Estimates for ideal, clean interfaces

[ML-predicted r²SCAN+rVV10] hexagonal Ti2GaC(0001) covered by hexagonal SrPd5(11-21): ideal work of separation (W_sep) = 4.3 J m-2
[ML-predicted r²SCAN+rVV10] triclinic HfZrO4(101) [baddeleyite (-101)] covered by cubic TmAu(110) (remark: this method failed a lab check: work of separation): ideal work of separation (W_sep) = 2.2 J m-2